Surrogate-model predictions

We ran ML-r2SCAN+rVV10 on MoP(10-11) on top of ScAl3(100) and found that its work of separation W_sep is 3.45 J m⁻².
We ran ML-r2SCAN+rVV10 on Yb3Si5(10-11) on top of LaMg3(110) and found that its work of separation W_sep is 1.84 J m⁻².
We ran ML-r2SCAN+rVV10 on I-42m Ag2BaGeS4(110) on Immm RbO(011) and found that its work of separation W_sep is 0.55 J m⁻².
When Ta2Ni(211) on top of Ag2ZnSiS4(010) is calculated with ML-r2SCAN+rVV10 (remark: this method failed a lab check: work of separation), the work of separation W_sep is 2.24 J m⁻².
We ran ML-r2SCAN+rVV10 on SrZn2P2(0001) on top of YSF(0001) and found that its work of separation W_sep is 0.81 J m⁻².
We ran ML-r2SCAN+rVV10 on Hf3Ge2(100) on top of TiRu(111) and found that its work of separation W_sep is 4.52 J m⁻².
When ThIr5(11-21) on top of SrCaSi(100) is calculated with ML-r2SCAN+rVV10 (remark: this method failed a lab check: work of separation), the work of separation W_sep is 2.5 J m⁻².
We ran ML-r2SCAN+rVV10 on Ni3Ge(110) on top of TbPO4(110) (remark: this method failed a lab check: work of separation) and found that its work of separation W_sep is 1.35 J m⁻².
When YB12(111) on top of TbHg(111) is calculated with ML-r2SCAN+rVV10, the work of separation W_sep is 3.89 J m⁻².
We ran ML-r2SCAN+rVV10 on MoP(10-10) on top of hexagonal CdSe(10-10) (remark: this method failed a lab check: work of separation) and found that its work of separation W_sep is 0.75 J m⁻².
We ran ML-r2SCAN+rVV10 on Fm-3m ThN(111) on I4/mcm CuAl2(110) and found that its work of separation W_sep is 2.92 J m⁻².
We ran ML-r2SCAN+rVV10 on NdOBr(001) on top of AgScO2(01-12) and found that its work of separation W_sep is 0.36 J m⁻².
We ran ML-r2SCAN+rVV10 on Co2FeAl(110) on top of SrNb4O6(001) and found that its work of separation W_sep is 1.61 J m⁻².
When P-3m1 Ta2C(0001) on P4/mbm Mo3B2(110) is calculated with ML-r2SCAN+rVV10, the work of separation W_sep is 5.92 J m⁻².
We ran ML-r2SCAN+rVV10 on InGaO3(0001) on top of YOF(0001) and found that its work of separation W_sep is 0.85 J m⁻².
We ran ML-r2SCAN+rVV10 on Al(110) on top of ZrTe(10-11) and found that its work of separation W_sep is 1.83 J m⁻².